Surrogate-model predictions

According to surrogate r²SCAN+rVV10, AlAs(111)A on a La$_2$O$_2$Te(101) substrate has a W$_{sep}$ of 1.01 J/m2.
According to surrogate r²SCAN+rVV10, MnAs(10$\bar{1}$0) on a Pb$_2$OClF(010) substrate (remark: this method failed a lab check: work of separation) has a W$_{sep}$ of 0.55 J/m2.
At the surrogate r²SCAN+rVV10 level, TaSi$_2$(10$\bar{1}$1) on a Tm(0001) substrate shows a W$_{sep}$ of 3.47 J/m2.
At the surrogate r²SCAN+rVV10 level, Y$_3$Ge$_5$(010) on a SrZnO$_2$(001) substrate (remark: this method failed a lab check: work of separation) shows a W$_{sep}$ of 1.58 J/m2.
According to surrogate r²SCAN+rVV10, SiO$_2$(001) [I$\bar{4}$2d] on a Bi$_2$MgO$_6$(100) substrate has a W$_{sep}$ of 2.19 J/m2.
According to surrogate r²SCAN+rVV10, WP$_2$(010) on a rhombohedral Ga$_2$O$_3$(10$\bar{1}$1) substrate (remark: this method failed a lab check: work of separation) has a W$_{sep}$ of 1.45 J/m2.
At the surrogate r²SCAN+rVV10 level, TiSi$_2$(001) [Fddd] on a NbRh$_3$(111) substrate shows a W$_{sep}$ of 5.03 J/m2.
At the surrogate r²SCAN+rVV10 level, Pm-3m ScPd3(111) on Pm-3m ScAl3(111) shows a W$_{sep}$ of 3.74 J/m2.
According to surrogate r²SCAN+rVV10, HfTe$_2$(0001) on a Sr(0001) substrate has a W$_{sep}$ of 1.28 J/m2.
According to surrogate r²SCAN+rVV10, Cu$_3$Au(111)/Ti-ended Ti$_3$AlC$_2$(0001) (remark: this method has passed no lab check, and failed one on pairs that react) has a W$_{sep}$ of 4.02 J/m2.
According to surrogate r²SCAN+rVV10, NiSb(10$\bar{1}$1) on a rhombohedral MoS$_2$(0001) substrate (remark: this method failed a lab check: work of separation) has a W$_{sep}$ of 1.01 J/m2.
At the surrogate r²SCAN+rVV10 level, Pm-3m VRh3(110) on Pm-3m NbIr3(100) shows a W$_{sep}$ of 5.61 J/m2.
According to surrogate r²SCAN+rVV10, R-3m MoB2(01-12) on Pnnm OsAs2(010) (remark: this method failed a lab check: work of separation) has a W$_{sep}$ of 2.31 J/m2.
According to surrogate r²SCAN+rVV10, Ti$_2$AlC(0001) on a Hf(10$\bar{1}$1) substrate has a W$_{sep}$ of 3.95 J/m2.
At the surrogate r²SCAN+rVV10 level, I4/mcm Ni2B(101) on R-3m RbLuO2(10-14) (remark: this method failed a lab check: work of separation) shows a W$_{sep}$ of 1.25 J/m2.
At the surrogate r²SCAN+rVV10 level, Ag$_2$O(100) on a Ba$_2$ZrO$_4$(001) substrate shows a W$_{sep}$ of 1.34 J/m2.
According to surrogate r²SCAN+rVV10, CoPt(100) on a ZnO(11$\bar{2}$0) substrate (remark: this method failed a lab check: work of separation) has a W$_{sep}$ of 1.72 J/m2.
At the surrogate r²SCAN+rVV10 level, 4H SiC(0001)B on a RbSmO$_2$(0001) substrate shows a W$_{sep}$ of 0.73 J/m2.
At the surrogate r²SCAN+rVV10 level, InGaO$_3$(10$\bar{1}$2) on a SiO$_2$(101) [I$\bar{4}$2d] substrate shows a W$_{sep}$ of 2.45 J/m2.
According to surrogate r²SCAN+rVV10, P21/c TaON(100) on Pnma Ca2Sn(001) has a W$_{sep}$ of 1.39 J/m2.
At the surrogate r²SCAN+rVV10 level, P63/mmc TiSe(10-10) on P63/mmc TaS2(0001) shows a W$_{sep}$ of 0.4 J/m2.
At the surrogate r²SCAN+rVV10 level, RbGeI$_3$(110) on a Ba$_3$Nb$_2$O$_8$(01$\bar{1}$2) substrate shows a W$_{sep}$ of 0.55 J/m2.
At the surrogate r²SCAN+rVV10 level, SiO$_2$(100) [P4$_1$2$_1$2] on a LuTaO$_4$(010) substrate shows a W$_{sep}$ of 1.85 J/m2.
At the surrogate r²SCAN+rVV10 level, Ti(10$\bar{1}$1) on an Y$_3$Ge$_5$(011) substrate shows a W$_{sep}$ of 3.55 J/m2.